Estimates, from a fitted model

Columns: ML-estimated shear modulus [GPa]; ML-estimated highest optical phonon frequency [cm-1]
Al<sub>10</sub>Dy<sub>3</sub> 54, 321
Zn<sub>9</sub>Be<sub>3</sub>As<sub>2</sub>P<sub>6</sub> 45.4, 493
Ga<sub>2</sub>Te 20.8, 208
Sn<sub>2</sub>Co<sub>3</sub> 67, 284
SrV2PtO8 32.8, 908
Zr<sub>1.62</sub>Ni<sub>2</sub>Sn<sub>1.38</sub> 68, 251
vanadium(V) bromide (Pnma) 5.4, 387
AgVTa<sub>3</sub>Sr<sub>3</sub>F<sub>27</sub> 15.9, 778
Fe<sub>2.925</sub>Ca<sub>0.081</sub>Mn<sub>0.0173</sub>Mg<sub>0.0518</sub>Al<sub>1.9</sub>Si<sub>3</sub>O<sub>12</sub> 94, 1011
LiZnF<sub>3</sub> 38.7, 546
Zn2Ge0.44Sn0.55Sb0.0001Bi0.0099 31.6, 200
barium sulfite 24.6, 1026
In<sub>0.85</sub>As<sub>0.15</sub> (Fm-3m) 11.6, 146
Ba2ZrTe4 18.2, 207
Nb<sub>0.9516</sub>Zr<sub>0.0294</sub>B<sub>2</sub> (P6/mmm) 220, 808
YHf (Fm-3m) 32.6, 121
Mg2Si0.7268Ge0.0632Sn0.2Sb0.01 43.9, 287
Mg<sub>0.31</sub>OZn<sub>0.69</sub> 46.3, 596
Zr<sub>3</sub>Nd<sub>2</sub> 24.2, 178
Si<sub>0.75</sub>Ge<sub>0.25</sub>C<sub>1.017</sub>B<sub>0.015</sub> 178, 893
YCeO<sub>2</sub>F<sub>2</sub> 57, 527
Cr<sub>2.1</sub>Pt<sub>3.9</sub>P 83, 347
Ti<sub>6</sub>SiPtC<sub>4</sub> 123, 685
Ba<sub>0.92</sub>Ni<sub>4</sub>Sb<sub>4.68</sub>Ge<sub>7.32</sub> 49.4, 260